Rough figures, taken from calculations and perturbed at random.

In the case of the Ba<sub>Hf</sub>-H<sub>i</sub> complex in monoclinic HfO<sub>2</sub>, the binding energy (positive if they attract) (Ba_Hf(-2) + H_i(-1) → Ba_Hf–H_i(-3)) from approximate PBE0 is about 0.43 eV.
Entry for the N<sub>O</sub>-Cu<sub>i</sub> complex in m-HfO<sub>2</sub>: approximate HSE binding energy (positive if they attract) (Fermi level at mid-gap) = about 1.16 eV.
What does approximate PBE0 give for the binding energy (positive if they attract) (B_Mg(-2) + Ga_Mg(-1) → B_Mg–Ga_Mg(-3)) of B on Mg's site next to Ga on Mg's site in MgO (Fm-3m) (remark: B_Mg–Ga_Mg(-3) has rearranged away from the named sites; the host may rearrange around B_Mg–Ga_Mg(-3); some electrons of B_Mg–Ga_Mg(-3) may be the host's own; some electrons of B_Mg(-2) may be the host's own)? 1.6 eV.
Result for the V<sub>La</sub>-H<sub>i</sub> complex in A-La<sub>2</sub>O<sub>3</sub> (remark: the host may rearrange around v_La–H_i(0); the host may rearrange around v_La(-1)), approximate PBE0 level, binding energy (positive if they attract) (v_La(-1) + H_i(+1) → v_La–H_i(0)): about 1.2 eV.
The approximate r²SCAN binding energy (positive if they attract) (Al_Si(-1) + H_i(+1) → Al_Si–H_i(0)) for the Al<sub>Si</sub>-H<sub>i</sub> complex in sinoite (Si<sub>2</sub>N<sub>2</sub>O) is 1.28 eV.
Within the approximate HSE approximation, the binding energy (positive if they attract) (S_C(0) + H_i(0) → S_C–H_i(0)) for the S<sub>C</sub>-H<sub>i</sub> complex in cubic diamond (C) takes the value about 3.25 eV.
For the La<sub>Zr</sub>-N<sub>O</sub> complex in monoclinic ZrHfO<sub>4</sub> (Pc, #7, atomically ordered alloy), the binding energy (positive if they attract) (La_Zr(-1) + N_O(-1) → La_Zr–N_O(-2)) at the approximate HSE level of theory is about -0.4 eV.
For the Mg<sub>Hf</sub>-Sn<sub>Hf</sub> complex in monoclinic HfO<sub>2</sub>, the approximate PBE0 binding energy (positive if they attract) (Mg_Hf(0) + Sn_Hf(0) → Mg_Hf–Sn_Hf(0)) is about 0.2 eV.
